Rough figures, taken from calculations and perturbed at random

rhombohedral LaAlO3 (space group R-3c), nitrogen in place of one oxygen atom paired with a H_i interstitial | approximate HSE06 | E_C − ε(0/-2): 0.4 eV